Predictions of a model fitted to DFT for materials that may not exist (not simulated directly)

W3ThC2 [P63/mmc], (10-10) surface
functional: an ML model of the study of adsorption in HSE06 (starting from r2SCAN's structures)
S adsorption energy (HSE06): -3.29 eV

Al(111)/ZnTiO3(0001) (ilmenite type) interface
functional: ML-r2SCAN+rVV10 with HSE06 band edges
Schottky barrier Φ_n: 0.95 eV

monoclinic Ag2ZnSc2S5(0 1 0) surface [Cm], from the bulk band edges
functional: ML-HSE06
E_vac − E_VBM: 5.97 eV

VNi3 in contact with InAlP2(001)
functional: ML-r2SCAN
interfacial energy: 0.39 J m-2

triclinic Ba2Sc2In12Fe3Ag3Se29 [P-1]
functional: ML-r2SCAN
hole effective mass: 2.63 m₀

MgSr on amorphous Al2O3
functional: ML-r2SCAN
remark: a learned potential made the glass; this method failed a lab check
effective gate work function φ_m,eff: 3.27 eV

orthorhombic La2NiIr2 [Immm]
functional: ML-r2SCAN
modulus of elasticity in shear: 24.4 GPa

Cd2Ge2As3P [C2], (101) surface
functional: ML-r2SCAN+rVV10
surface energy per unit area: 0.77 J m-2

orthorhombic Sc4Nb2VNi3C8(2 1 1) surface [Amm2]
functional: ML-r2SCAN
workfunction: 3.73 eV

orthorhombic TbMg(SO4)(OH)3 [Pnma]
functional: ML-r2SCAN+U
remark: without LO-TO splitting
highest Γ-point phonon frequency: 3775 1/cm

monoclinic C6H4BrHgNO2 [C2/c]
functional: ML-r2SCAN+rVV10
conduction-band effective mass: 3.0 m₀

triclinic C24H24CuN6O8Se2 [P-1]
functional: ML-r2SCAN+rVV10
hole effective mass: 16.2 m₀

orthorhombic K3Ag4Sc4 [Immm]
functional: ML-PBEsol
intrinsic resistivity at 300 K: 79 μΩ-cm

UVF6 [Fm-3m]
functional: ML-PBEsol+U
electronic dielectric constant: 2.62

BaHf0.5Ge0.5O3/YScO3 on K0.5Ag0.5TaO3(001)
functional: an ML model of a dielectric-dependent hybrid with spin–orbit coupling
remark: this method failed a lab check
hole barrier from BaHf0.5Ge0.5O3 into YScO3: -0.38 eV

tetragonal BiCrTiO6 [P42nm]
functional: ML-r2SCAN+U
bulk modulus: 200 GPa

orthorhombic ZrSi2(010) contact to trigonal B2O3(01-11)
functional: ML-r2SCAN+rVV10 with HSE06 band edges
remark: this method failed a lab check
Schottky barrier Φ_n: 2.72 eV

triclinic CaPbAlF6 [P-1]
functional: ML-r2SCAN
bulk modulus: 57 GPa

Cmcm DyCl3(010) on Cc Cu2SiSe3(010)
functional: ML-r2SCAN+rVV10
remark: this method failed a lab check
ideal work of separation: 0.17 J m-2

amorphous Si62Hf38 oxide
functional: ML-r2SCAN+rVV10
remark: a learned potential made the glass
Young's modulus E: 79 GPa

Sr2Pt4GeSb3 [P-4m2]
functional: ML-r2SCAN
intraband plasma frequency: 4.51 eV

In0.1875Al0.5Ga0.3125P/AlP heterojunction grown on GaAs(001)
functional: ML-HSE06 with spin–orbit coupling
remark: this method failed a lab check
electron barrier from In0.1875Al0.5Ga0.3125P into AlP: -0.31 eV

amorphous Si80P8Al7H5 oxide
functional: ML-r2SCAN+rVV10
remark: a learned potential made the glass
formation energy per atom: -2.89 eV atom⁻¹

tetragonal Cu2Si(1 1 1) surface [I4/mmm]
functional: ML-r2SCAN
surface energy per unit area: 0.93 J m-2

I-42d MgGeP2(110) on C2/c CaAl4O7(110)
functional: ML-r2SCAN+rVV10
remark: this method failed a lab check
ideal work of separation: 1.59 J m-2

CaMgHf3C2O3 [R3m], (11-20) surface
functional: ML-r2SCAN
workfunction: 2.84 eV

SrAm3Ni2Sb8Au12 [P-3m1]
functional: ML-r2SCAN
intraband plasma frequency: 2.89 eV

LiNaF3 [Fmm2]
functional: ML-r2SCAN
enthalpy of formation: -2.43 eV atom⁻¹

rhombohedral Be19B2C9 [R3m], beryllium–boron anti-site defect pair, charge: 0
functional: ML-r2SCAN
energy cost of swapping two nearby atoms: 0.34 eV

Ba4GaNbS8 [P21/c]
functional: ML-r2SCAN
conduction-band effective mass: 2.00 m₀

FeTi gate electrode on a-SiO2
functional: ML-r2SCAN
remark: a learned potential made the glass; this method failed a lab check
effective gate work function φ_m,eff: 3.67 eV

largely disordered HfPb gate electrode on a-ZrO2
functional: ML-r2SCAN
remark: a learned potential made the glass; this method failed a lab check
effective gate work function φ_m,eff: 3.59 eV